A fitted model's guesses

Calculations on MgSc2SnO6 (R3) with ML-r²SCAN yield a size of hydrostatic d of 1.90 pC/N.
With ML-r²SCAN+U and HSE06, we obtain for Co3Cu3Te2O16 (P1, #1) a size of hydrostatic d of 1.68 pC/N.
Calculations on Tl2Pu4K3Cs3S12 (P-6c2, #188) with ML-r²SCAN+rVV10 and r²SCAN yield a size of hydrostatic d of 1.49 pC/N.
Calculations on BaBeAsO4F (Cc, #9) with ML-r²SCAN yield a size of hydrostatic d of 4.01 pC/N.
Calculations on Bi2FeGa6YO15 (Pmm2, #25) with ML-r²SCAN+U and HSE06 yield a size of hydrostatic d of 2.58 pC/N.
Calculations on UPdSrO6 (P312, #149) with ML-r²SCAN yield a size of hydrostatic d of 0.27 pC/N.
With ML-r²SCAN+U and HSE06, we obtain for RhCoBaO6 (P312, #149) a size of hydrostatic d of 0.06 pC/N.
Calculations on TeGeGa2 (I-42d, #122) with ML-r²SCAN+rVV10 and r²SCAN yield a size of hydrostatic d of 0.01 pC/N.